Learned estimates of DFT results for possibly hypothetical materials

hexagonal NiAuAs [P-62m] was studied in ML-r²SCAN, where its interband ε2 at 3 eV equals 15.
Within ML-r²SCAN, Ni3Bi2TeS [I213] is found to have an interband ε2 at 3 eV of 15.
NbRhIr4 [Cmmm] was studied in ML-r²SCAN, where its interband ε2 at 3 eV equals 28.
tetragonal In3NiRh2 [P4/mmm] was studied in ML-r²SCAN, where its interband ε2 at 3 eV equals 9.
SrAg2Ga [P21/m] was studied in ML-r²SCAN, where its interband ε2 at 3 eV equals 5.8.
Within ML-r²SCAN, rhombohedral Ba3V4Ag3 [R3m] is found to have an interband ε2 at 3 eV of 10.
monoclinic Ni2SeSBrCl [Cm] was studied in ML-r²SCAN+rVV10, where its interband ε2 at 3 eV equals 5.4.
Within ML-r²SCAN, Sr14Y2Al5Cu11 [P-31m] is found to have an interband ε2 at 3 eV of 5.4.
tetragonal NiPdInGa [P4mm] was studied in ML-r²SCAN, where its interband ε2 at 3 eV equals 10.
Within ML-r²SCAN, cubic Mg3Zn2Au [Fd-3m] is found to have an interband ε2 at 3 eV of 7.7.
Within ML-r²SCAN, ZrNi2As2 [I4/mmm] is found to have an interband ε2 at 3 eV of 12.
Within ML-r²SCAN, Pd8Cr2S [C2/m] is found to have an interband ε2 at 3 eV of 14.
hexagonal Mg3Pd2AuTi3 [P-62m] was studied in ML-r²SCAN, where its interband ε2 at 3 eV equals 10.
Hf3TiPt2N [Immm] was studied in ML-r²SCAN, where its interband ε2 at 3 eV equals 12.
Within ML-r²SCAN, tetragonal Sr2IrY3Ga4 [P-4m2] is found to have an interband ε2 at 3 eV of 9.
Within ML-r²SCAN, Rh3AgAu12 [P4/mmm] is found to have an interband ε2 at 3 eV of 10.
Within ML-r²SCAN, SrMg2PtGe [I-4] is found to have an interband ε2 at 3 eV of 10.
Within ML-r²SCAN, tetragonal Zn3Ni8Pd15Pt5Au [P4/mmm] is found to have an interband ε2 at 3 eV of 11.
tetragonal VNi5Zn4 [P4/mmm] was studied in ML-r²SCAN, where its interband ε2 at 3 eV equals 11.
trigonal Ba2Ag6In [P-3m1] was studied in ML-r²SCAN, where its interband ε2 at 3 eV equals 5.1.
monoclinic Al6FeIr3Pd10Ru4 [P21] was studied in ML-r²SCAN, where its interband ε2 at 3 eV equals 15.
Within ML-r²SCAN, hexagonal Hf2InC [P63/mmc] is found to have an interband ε2 at 3 eV of 13.
Within ML-r²SCAN, rhombohedral Sc3MgPt4 [R-3m] is found to have an interband ε2 at 3 eV of 4.2.
Within ML-r²SCAN, orthorhombic Mg7Sc14Al8Cu18Pd14 [Cmm2] is found to have an interband ε2 at 3 eV of 10.
Within ML-r²SCAN, Sc4BiAs2Te [P2/m] is found to have an interband ε2 at 3 eV of 12.
tetragonal NbCo2Ge2Si [I4/mmm] was studied in ML-r²SCAN, where its interband ε2 at 3 eV equals 16.
monoclinic Sc5ZrSe6 [C2/m] was studied in ML-r²SCAN, where its interband ε2 at 3 eV equals 1.6.
SrAgF6 [R-3m] was studied in ML-r²SCAN, where its interband ε2 at 3 eV equals 2.6.
Within ML-r²SCAN, tetragonal Ti6SnRh [I4/mmm] is found to have an interband ε2 at 3 eV of 16.
Within ML-r²SCAN, CuRh8Cr2 [C2/m] is found to have an interband ε2 at 3 eV of 18.
RhAu3Sr2 [P6/mmm] was studied in ML-r²SCAN, where its interband ε2 at 3 eV equals 9.
orthorhombic Sc3Pd2In9 [Immm] was studied in ML-r²SCAN, where its interband ε2 at 3 eV equals 18.